{"compound": "KPb2InCl6", "space_group": "R3", "method": "ML-r2SCAN+rVV10 and r2SCAN", "mean LO phonon frequency ωLO [meV]": 24}
{"compound": "Ca6Si2NH", "space_group": "P21/c", "method": "ML-r2SCAN+SOC", "SOC-corrected r2SCAN band gap [eV]": 0.9}